monoclinic LuAgBi (space group P21/c) was studied in ML-r2SCAN meta-GGA, where its ε_2 at 2 eV excluding the intraband (Drude) term equals 21.7. The (010) surface of Tb3ScN4 (space group P2/c) was studied in ML-r2SCAN meta-GGA, where its energy of filled surface states above the top of the valence band equals 0.177 eV.